# Estimates from a network trained on simulations for materials that may not exist (not calculations)

monoclinic MgAs2S6 (C2/c) | ML-DFT-r2SCAN | modulus of rigidity (G): 12.9 GPa
cubic HfOS (P213), interstitial H, in the growth that favours it most | ML-r2SCAN with HSE06 band edges (remark: further charges may be stable) | ΔHf (EF = E_VBM + Eg/2): 1.69 eV
amorphous Al40Sr35Si25 oxide | ML-DFT-r2SCAN (remark: a learned potential made the glass) | predicted gap with tail states: 4.11 eV
orthorhombic AlVO4 (Cmcm) | ML-DFT-HSE06 | ion-clamped dielectric constant: 3.60
MgCd4Se5 (R3m) | ML-r2SCAN+rVV10 (remark: without LO-TO splitting) | highest phonon wavenumber at q = 0 (without LO–TO splitting): 299 cm-1
CsBiO(SO4) (P-1), at 300 K | ML-DFT-r2SCAN | kL (no isotope scattering): 0.77 W m-1 K-1
Sr3Tc on amorphous ZrO2 with 2 O/nm² between them | ML-DFT-r2SCAN (remark: a learned potential made the glass; this method failed a lab check) | effective work function: 3.48 eV
cubic YZn(111)/rhombohedral Ca2PI(10-14) junction, fit 4 | ML-r2SCAN+rVV10 (remark: this method failed a lab check) | interface separation energy: 1.11 J/m^2
hexagonal Zn(10-11) surface (P63/mmc) | ML-r2SCAN+rVV10 | workfunction: 4.31 eV
monoclinic TlHfO(AsO4) (P21/c) | ML-DFT-r2SCAN | bulk modulus B0: 72 GPa
triclinic CsKRa8Bi3Te3O2 (P-1) | ML-r2SCAN and r2SCAN+rVV10 | εs: 14.7
tetragonal Sr2InSnSb3 (P42/mmc) | ML-r2SCAN+rVV10 | bulk modulus B0: 39.8 GPa
tetragonal PrMnRuC2 (I4/mmm) | ML-DFT-r2SCAN (remark: 4f levels left out) | predicted VBM–CBM gap: 0.00 eV
monoclinic Cu3GaAl2Se6 (C2), Cr replacing Al | ML-DFT-HSE06 (remark: further charges may be stable) | (0/1−) defect level above the top of the valence band: 0.94 eV
Zn0.6875Cd0.3125S0.3125Se0.6875–GaSb0.4375As0.5625 heterointerface (substrate: ZnS0.4Te0.6(110)) | ML-HSE06 + SOC (remark: this method failed a lab check) | conduction band offset ΔEc (positive if lower in Zn0.6875Cd0.3125S0.3125Se0.6875): 0.26 eV
orthorhombic BiCuS3 (Pnma), at 300 K | ML-DFT-r2SCAN | kL (no isotope scattering): 2.05 W m-1 K-1
P (Cmce), dilute Mn solute | ML-r2SCAN+rVV10 | solution enthalpy referenced to the pure solute element: 0.64 eV
tetragonal Si15Al4Sn (P4/mmm) | ML-DFT-r2SCAN | ΔEf: 0.11 eV per atom
tetragonal Ra7CaTi8O24 (I4mm), pair of Ra_Ca and Ca_Ra antisite defects, charge: 0 | ML-DFT-r2SCAN | energy required to interchange two atoms on nearby lattice sites: -0.05 eV
triclinic CaBi6V4O20 (P-1), Pb replacing Bi, in the growth that favours it most | ML-r2SCAN with HSE06 band edges (remark: further charges may be stable) | ΔHf (EF = E_VBM + Eg/2): 0.23 eV
tetragonal Gd3Y2Ga5SnRh8 (P4mm) | ML-DFT-r2SCAN | bulk modulus B0: 121 GPa
amorphous SiO2/HfO2 with a mixed-oxide dipole layer (75% Sm, 25% P) | ML-DFT-r2SCAN (remark: a learned potential made the glass; this method failed a lab check; the HfO2 is largely crystalline) | shift in threshold voltage: -0.427 V
Ga0.875In0.125As–Ga0.6875Al0.3125As heterointerface (substrate: Si0.25Ge0.75(110)) | ML-HSE06 + SOC (remark: this method failed a lab check) | conduction band offset ΔEc (positive if lower in In0.125Ga0.875As): 0.34 eV
melt-quenched amorphous Hf0.67Lu0.25Zr0.08O1.318N0.372 | ML-r2SCAN+rVV10 (remark: a learned potential made the glass) | gravimetric density: 9.36 g cm⁻³